Machine-learning estimates, not calculations

Compound	Symmetry	System	Theory	Remark	Result
baddeleyite-type HfO2	-	Be interstitial defect next to O-site Se	ML-predicted HSE06 hybrid DFT	shallow levels aren't counted	charge-state transition level (+2/0) referenced to the VBM 4.25 eV
wurtzite ZnO	P63mc	Ag on Zn's site next to a vacancy of O	ML-predicted HSE06 hybrid DFT	shallow levels aren't counted	charge-state transition level (+2/+1) referenced to the VBM 0.17 eV
zinc-blende InP	F-43m	Zn on In's site next to interstitial Cl	estimated HSE06 hybrid DFT	shallow levels aren't counted	charge-state transition level (0/-2) referenced to the VBM 1.27 eV
zircon-type HfSiO4	-	Si monovacancy next to Hf-site Be	ML-estimated HSE06 hybrid DFT	shallow levels aren't counted	charge-state transition level (+1/0) referenced to the VBM 0.53 eV
2H-MoS2	#194	Mo-site Ta next to Mo-site Ca	surrogate HSE06 hybrid DFT	shallow levels aren't counted	charge-state transition level (-1/-2) referenced to the VBM 0.72 eV
bixbyite Sc2O3	-	Mn interstitial defect next to Sc-site Ti	surrogate HSE06 hybrid DFT	shallow levels aren't counted	charge-state transition level (0/-1) referenced to the VBM 4.88 eV
wurtzite AlN	-	vanadium interstitial defect next to Al-site B	estimated HSE06 hybrid DFT	shallow levels aren't counted	charge-state transition level (+3/+2) referenced to the VBM 1.88 eV
c-BN	-	B-site Y next to B-site Al	ML-estimated HSE06 hybrid DFT	shallow levels aren't counted	charge-state transition level (+2/+1) referenced to the VBM 0.08 eV